Output of a DFT surrogate for materials that may not exist (not first-principles results):

When Mg vacancy in SrMg2As2 in P-3m1 is calculated with ML-HSE06 (remark: further charges may be stable), the transition level above valence band (0/-1) is 0.2 eV.

We ran ML-r2SCAN with HSE06 band edges on F on O's site in AlGeO3 in P-31m (remark: further charges may be stable) and found that its transition level above valence band (0/-1) is 3.8 eV.

When a Si-on-As substitution (Si_As) in AlAsO4 in P3121, No. 152 is calculated with ML-HSE06 (remark: further charges may be stable), the transition level above valence band (0/-1) is 1.8 eV.

We ran ML-DD-RSH-CAM on a Co-on-Sc substitution (Co_Sc) in ScBiO4 in Cmmm, No. 65 (remark: further charges may be stable) and found that its transition level above valence band (0/-1) is 1.9 eV.

When a S-on-F substitution (S_F) in Au3RbK2F12 in P42/m, No. 84 is calculated with ML-HSE06 (remark: further charges may be stable), the transition level above valence band (0/-1) is 3.6 eV.

We ran ML-HSE06 on a N-on-O substitution (N_O) in BaGeP2O8 in C2/m, No. 12 (remark: further charges may be stable) and found that its transition level above valence band (0/-1) is 2.6 eV.

We ran ML-HSE06 on a Cd-on-Y substitution (Cd_Y) in Y2Ba2S5 in P-1, No. 2 (remark: further charges may be stable) and found that its transition level above valence band (0/-1) is 0.6 eV.

We ran ML-DD-RSH-CAM on the As vacancy (V_As) in Mg2Sr2As3 in C2/m, No. 12 (remark: further charges may be stable) and found that its transition level above valence band (0/-1) is 1.3 eV.

When a native O interstitial (O_i) in NbLi5O5 in C2/m, No. 12 is calculated with ML-r2SCAN with HSE06 band edges (remark: further charges may be stable), the transition level above valence band (0/-1) is 2.1 eV.

When a Li-on-Cd substitution (Li_Cd) in AlCdSbTe in R3m, No. 160 is calculated with ML-HSE06 (remark: further charges may be stable), the transition level above valence band (0/-1) is 0.1 eV.

We ran ML-HSE06 on Mn on Ta's site in Lu7GaTa8O32 in C2 (remark: further charges may be stable) and found that its transition level above valence band (0/-1) is 1.1 eV.

When Cl on O's site in Ag2Zr(SeO3)2F2 in Cmce is calculated with ML-r2SCAN with HSE06 band edges (remark: further charges may be stable), the transition level above valence band (0/-1) is 2.2 eV.